Neural-network predictions for possibly hypothetical materials (not first-principles results).

- Ta$_{13}$La$_{13}$Si$_{74}$ glass: ML-r2SCAN (remark: a learned potential made the glass) mean coordination 8.5
- Ho(OH)$_{2}$Cl in P2$_{1}$/m: ML-r2SCAN+rVV10 and r2SCAN hole polaron binding 222 meV
- SrZnAl2 in Cmcm: ML-r2SCAN interband ε2 (0.75 eV) 27.1
- RbK₂Mg₂F₇ in No. 15: ML-r2SCAN + spin-orbit coupling valence spin splitting coefficient α 0.0000 eV Å
- Ca(O$_{2}$)Na in P$\bar{1}$: ML-r2SCAN hole density of states mass 6.1 m_e
- Y$_{2}$RhPtIn$_{4}$ in Amm2: ML-PBEsol states at Fermi level 0.548 per eV per atom
- V$_{6}$AuAl$_{5}$ in Cmmm: ML-r2SCAN permittivity at 633 nm (ε1) 10.4
- La$_{3}$Ta$_{2}$In$_{2}$N$_{4}$ in I4/mmm: ML-r2SCAN interband ε2 (1 eV) 20.1
- Tl$_{3}$Co(NO$_{2}$)$_{6}$ in I$\bar{4}$2d: ML-r2SCAN+U+rVV10 largest atomic moment 2.28 μB
- Sr$_{20}$ZrNbAl$_{2}$Sb$_{8}$ in P4/mmm: ML-r2SCAN permittivity at 633 nm (ε2) 8.7
- Zr$_{3}$AlO in Cmcm: ML-r2SCAN resistivity times mean free path along worst axis 41.6 ×10⁻¹⁶ Ω m²
- RbLi6Tl6Ge6Br6Cl21 in Pc: ML-r2SCAN + spin-orbit coupling r2SCAN gap with the coupling 2.39 eV
- Ni2GaSb3 in P-3m1: ML-r2SCAN+rVV10 interband ε2 (0.75 eV) 53
- W$_{2}$Pd$_{3}$ in Cmcm: ML-r2SCAN transverse sound speed 2.48 km/s
- K$_{8}$Ba$_{2}$Sn$_{3}$As$_{8}$ in P4/mbm, at 300 K: ML-r2SCAN+rVV10 lattice thermal conductivity 0.59 W/(m K)
- Sc$_{3}$Zr$_{3}$CuO$_{2}$ in P$\bar{6}$2m: ML-r2SCAN reflectance (450 nm) 51.0 %
- Y$_{3}$Au$_{2}$Al$_{9}$ in Immm: ML-r2SCAN sunlight absorbed by an opaque piece 39.6 %
- Ce$_{2}$InAg$_{4}$Sn in R3: ML-r2SCAN width of hyperbolic range 0.000 eV
- Nb2IrPd2RuAl2 in I4mm: ML-r2SCAN permittivity at 633 nm (ε1) 8.8
- CsCuSnPb$_{2}$F$_{10}$ in C2/c: ML-r2SCAN shifted to the HSE06 gap Abbe number 27.8
- La$_{3}$Si in Pm$\bar{3}$m: ML-r2SCAN Young's modulus 61 GPa
- Sc2MgAg2 in P4/mbm: ML-r2SCAN interband ε2 (1 eV) 28.4
- Ba2CaCrO6 in Fm-3m: ML-r2SCAN shifted to the HSE06 gap refractive index at 589 nm 2.97
- Ge$_{47}$Sb$_{35}$S$_{18}$ glass: ML-r2SCAN+rVV10 (remark: a learned potential made the glass) mean coordination 3.3